Estimated by a model fitted to DFT

Within estimated r²SCAN+rVV10, Zr2Se (100) (Pnnm) on top of RbHoS2 (0001) (R-3m) (remark: this method failed a lab check: work of separation) is found to have a separation work of 0.28 J/m2.
LiGa (110) (Fd-3m) on top of SmRh (111) (Pm-3m) was studied in estimated r²SCAN+rVV10, where its separation work equals 2.38 J/m2.
Within estimated r²SCAN+rVV10, CuBSe2 (101) (I-42d) on top of HfS3 (001) (P21/m) is found to have a separation work of 0.47 J/m2.
Within estimated r²SCAN+rVV10, B (10-11) (R-3m) on top of BaF2 (111) (Fm-3m) is found to have a separation work of 1.62 J/m2.
Within estimated r²SCAN+rVV10, F-43m BP(100) on Fm-3m Cs2SnCl6(100) is found to have a separation work of 0.2 J/m2.
LiZnP (110) (F-43m) on top of BeS (110) (F-43m) was studied in estimated r²SCAN+rVV10, where its separation work equals 0.32 J/m2.
Within estimated r²SCAN+rVV10, ScNi2 (100) (Fd-3m) on top of Nb3Pt (100) (Pm-3n) is found to have a separation work of 4.19 J/m2.
Within estimated r²SCAN+rVV10, Tc (10-11) (P63/mmc) on top of AlInP2 (100) (P-4m2) [zincblende (110)] (remark: this method failed a lab check: work of separation) is found to have a separation work of 3.2 J/m2.
Within estimated r²SCAN+rVV10, Zr(0001) on Ta-ended TaN(10−11) (tungsten carbide structure) (remark: this method has passed no lab check, and failed one on pairs that react) is found to have an ideal work of separation (W_sep) of 4.33 J/m2.
Within estimated r²SCAN+rVV10, ZrSiO4 (100) (I41/amd) on top of Na2O (111) (Fm-3m) is found to have a separation work of 0.5 J/m2.
Within estimated r²SCAN+rVV10, Ba2Nb5O9 (001) (P4/mmm) on top of GaAs (100) (F-43m) (remark: this method failed a lab check: work of separation) is found to have a separation work of 1.25 J/m2.
Pm-3m NbRh3(110) on R-3c PrAlO3(11-20) was studied in estimated r²SCAN+rVV10 (remark: this method failed a lab check: work of separation), where its separation work equals 2.42 J/m2.